Values estimated by a neural network (not simulated directly).

With ML-DFT-r2SCAN, we obtain for the (10-12) facet of SnAu2U (P6_3/mmc) a r2SCAN Ead(OOH) of 2.2 eV.

Calculations on the (001) facet of Ni2MgLa (Pnma) with ML-RPBE yield an energy of adsorption of CO (GGA-RPBE) of -1.2 eV.

Calculations on the (110) facet of Pd2Ni (I4/mmm) with ML-DFT-r2SCAN yield a r²SCAN adsorption energy of O of 0.5 eV.

With ML-RPBE, we obtain for the (20-21) facet of Ga2Ru3Mg3B (P-62m) a RPBE-calculated nitrogen adsorption energy ΔE_N* of -0.6 eV.

Calculations on the (10-1) facet of IrCoTe4 (P2/m) with an ML model of the study of adsorption in HSE06 (starting from r²SCAN+rVV10's structures) yield a HSE06-calculated hydrogen adsorption energy ΔE_H of -0.2 eV.

With ML-RPBE, we obtain for the (001) facet of Sn5Fe2La4 (Amm2) a RPBE-calculated hydrogen adsorption energy ΔE_H* of -0.2 eV.

Calculations on the (101) facet of Sn6Al2Ni (Immm) with an ML model of the study of adsorption in HSE06+D4 (starting from r²SCAN's structures) yield a H2O adsorption energy (HSE06+D4) of -0.6 eV.

Calculations on the (321) facet of V4Sc2Si5 (Ibam) with ML-RPBE yield a RPBE-calculated hydrogen adsorption energy ΔE_H* of -0.9 eV.

Calculations on the (001) surface of Zr2Fe (I4/mmm) with an ML model of the study of adsorption in HSE06+D4 (starting from r²SCAN's structures) yield a CO adsorption energy (HSE06+D4) of -3.7 eV.

With ML-RPBE, we obtain for the (010) facet of TeRh6In3 (P2_1/m) a RPBE-calculated oxygen adsorption energy ΔE_O* of 0.9 eV.

With an ML model of the study of adsorption in HSE06 (starting from r²SCAN's structures), we obtain for the (041) surface of Sc2AlB2 (Cmmm) an adsorption energy E_ads of OH calculated with the HSE06 hybrid functional of -2.2 eV.

Calculations on the (112) facet of Zn7PdY2 (P-4m2) with ML-RPBE yield a RPBE-calculated hydrogen adsorption energy ΔE_H* of -0.2 eV.

With ML-RPBE, we obtain for the (10-2) facet of La2MgSi2GeOs4 (P1) a RPBE-calculated nitrogen adsorption energy ΔE_N* of -0.9 eV.

With an ML model of the study of adsorption in HSE06 (starting from r²SCAN's structures), we obtain for the (101) surface of Sr6Au2NS (P21/c) an adsorption energy E_ads of CO calculated with the HSE06 hybrid functional of -1.3 eV.

Calculations on the (110) surface of ZrAg4Al2 (I4/mmm) with ML-DFT-r2SCAN yield a r2SCAN Ead(NH3) of -1.1 eV.

With an ML model of the study of adsorption in HSE06 (starting from r²SCAN's structures), we obtain for the (210) facet of ordered Hf0.5Ti0.5Ge (Pmna) a HSE06-calculated hydrogen adsorption energy ΔE_H of -0.1 eV.

With ML-DFT-r2SCAN, we obtain for the (101) surface of Ca2CuGa3 (Pmm2) a r²SCAN adsorption energy of C of 2.9 eV.

With ML-DFT-r2SCAN, we obtain for the (100) facet of MgB4 (C2/m) a r2SCAN Ead(NH3) of -1.1 eV.

With ML-DFT-r2SCAN, we obtain for the (11-20) facet of AuTc5Zr6 (P-3m1) a r²SCAN adsorption energy of F of -2.5 eV.

With ML-RPBE, we obtain for the (20-1) facet of Mg5Se2 (C2/m) a RPBE-calculated oxygen adsorption energy ΔE_O* of -2.0 eV.

With ML-RPBE, we obtain for the (010) surface of NbTi3C4 (Cmmm) a RPBE-calculated nitrogen adsorption energy ΔE_N* of 0.2 eV.

With ML-DFT-r2SCAN, we obtain for the (110) surface of Ba2SrIr (Cmcm) a r²SCAN adsorption energy of O of -2.0 eV.

Calculations on the (101) facet of GaNiSi (P4/nmm) with ML-RPBE yield a RPBE-calculated hydrogen adsorption energy ΔE_H* of -0.2 eV.

Calculations on the (011) facet of SnLa2O (Cmcm) with ML-RPBE yield a RPBE-calculated oxygen adsorption energy ΔE_O* of -2.2 eV.

Calculations on the (010) facet of Nb2HfN3 (Immm) with an ML model of the study of adsorption in HSE06+D4 (starting from r²SCAN's structures) yield an energy change on hydrogen adsorption using the HSE06 hybrid functional with Grimme's D4 dispersion of -0.4 eV.

With an ML model of the study of adsorption in HSE06+D4 (starting from r²SCAN's structures), we obtain for the (111) facet of Mn3V (Pm-3m) an energy change on fluorine adsorption using the HSE06 hybrid functional with Grimme's D4 dispersion of -1.7 eV.

Calculations on the (001) facet of NbCrC2 (P4/nmm) with an ML model of the study of adsorption in HSE06+D4 (starting from r²SCAN's structures) yield an energy change on hydrogen adsorption using the HSE06 hybrid functional with Grimme's D4 dispersion of 0.0 eV.

With ML-DFT-r2SCAN, we obtain for the (10-1) facet of ZnMgHf10N12 (C2/m) a r2SCAN Ead(HCOO) of -3.3 eV.

With ML-BEEF-vdW, on RPBE's structures, we obtain for the (100) facet of ordered AuGa1.5Al0.5 (Pn-3m) a BEEF-vdW hydrogen adsorption energy E_ads of 0.1 eV.

With ML-DFT-r2SCAN, we obtain for the (150) facet of Ge2CuN (Cmcm) a r²SCAN adsorption energy of Cl of -1.1 eV.

With ML-RPBE, we obtain for the (100) surface of ZrRh3N (Pm-3m) a RPBE-calculated hydrogen adsorption energy ΔE_H* of -0.5 eV.

With ML-DFT-r2SCAN, we obtain for the (11-23) surface of Ti3Ni3PtAlGe4 (R3m) a r2SCAN Ead(CH3) of -0.1 eV.